Estimates, from a fitted model

Exercise 4. Use the fact that the ML-estimated highest zone-center phonon frequency of Cs2CrF5 is 554 cm⁻¹.
Reminder to self: ML-estimated modulus of elasticity of TbTlAu = 91 GPa.
RT ML-estimated lattice constant a of NaAgN2 (P4/mmm, tetragonal): 0.381 nm
Here, Ni2Se2I2O7 has an ML-estimated volume per atom V₀ of 15.02 Å³.
Under ambient conditions, Mg2As4PbO10 has an ML-estimated thermal expansion coefficient α of 11 10⁻⁶/K.
Working with K5HgI7? Remember its ML-estimated room-temperature thermal conductivity is 0.471 W/(m K).
Caption: DyAgS2 unit cell. ML-estimated band gap E_g: 2.1 eV.
The ML-estimated C44 of Ca0.3Sr0.7F2 is of order 28 GPa.
Worth remembering: CaMn2 has an ML-estimated elastic constant C44 of 41 gigapascals.
For comparison, HfNiSi has an ML-estimated Debye temperature of 480 K.
Fe2Ti2O7 (room temperature) — ML-estimated bulk modulus: 216 GPa
pretty sure the ML-estimated cell parameter a of Y4Ga12Ni (Im-3m, cubic) is 0.788 nm